Machine-learning estimates, not calculations

Calculations on Pd on Si's site next to interstitial Co in diamond cubic Si (space group Fd-3m) with ML-estimated HSE06 hybrid DFT yield a binding energy (Pd_{Si}′ + Coᵢ× -> (Pd_{Si}–Coᵢ)′, isolated defects minus complex) of 1.17 eV.
With surrogate HSE06 hybrid DFT, we obtain for La on Hf's site next to Te on O's site in monoclinic HfO2 (space group P21/c) a binding energy (neutral defects, isolated defects minus complex) of 2 eV.
Calculations on a silicon–chlorine defect pair (Si_{Al}–Clᵢ) in corundum (Al₂O₃) with ML-HSE06 hybrid DFT yield a binding energy (Si_{Al}• + Clᵢ′ -> (Si_{Al}–Clᵢ)×, isolated defects minus complex) of 0.82 eV.
With ML-predicted r2SCAN meta-GGA, we obtain for Mn migration by the vacancy mechanism in SiC (space group P63mc) (4H, on C's site, paired with a vacancy of C, charge -2) a migration barrier of 3.95 eV.